Formula, Symmetry, Functional, Remark, Gap slope with pressure [meV/GPa]
MgMnTi2O6, R3, ML-DFT-r2SCAN, -, -17
BeAl2SnP4, I-4, ML-DFT-r2SCAN, -, -21
NaGaO2, R-3m, ML-DFT-r2SCAN, -, 64
C20H18PrN2O10, P-1, ML-r2SCAN+rVV10, 4f levels left out, -51
SnH4, Cmmm, ML-r2SCAN+rVV10, -, -193
C16H12CoNb8, P-1, ML-r2SCAN+rVV10, -, -7
Sr3ErRhO6, R-3c, ML-DFT-r2SCAN, 4f levels left out, 14
LaRhF7, P2_1/c, ML-DFT-r2SCAN, -, -10